Machine-learning estimates, not calculations

1. P-31m Ta2N(11-2-1) on Fd-3m LaRu2(111): surrogate r2SCAN+rVV10 work of separation W_sep 2.98 J m⁻²
2. cubic Mo3Ga (110) on a trigonal La2O3 (0001) substrate: surrogate r2SCAN+rVV10 (remark: this method failed a lab check: work of separation) work of separation W_sep 1.95 J m⁻²
3. orthorhombic Cu3Ge (001) on a scheelite-type SrZnF4 (101) substrate: surrogate r2SCAN+rVV10 (remark: this method failed a lab check: work of separation) work of separation W_sep 0.73 J m⁻²
4. rock-salt KI (100) on a tetragonal Zr3GeO8 (001) substrate: surrogate r2SCAN+rVV10 work of separation W_sep 0.41 J m⁻²
5. P3221 SiO2(01-11) on Pm-3m RbAu(110): surrogate r2SCAN+rVV10 work of separation W_sep 1.24 J m⁻²
6. cubic Ta3Al2C (100) on a rhombohedral GaF3 (10-14) substrate: surrogate r2SCAN+rVV10 (remark: this method failed a lab check: work of separation) work of separation W_sep 2.14 J m⁻²
7. Pm-3n Mo3Ga(110) on P21/c HfO2(10-1): surrogate r2SCAN+rVV10 (remark: this method failed a lab check: work of separation) work of separation W_sep 2.42 J m⁻²
8. tetragonal ZrS (001) on a rhombohedral Ni3Se2 (11-20) substrate: surrogate r2SCAN+rVV10 work of separation W_sep 1.9 J m⁻²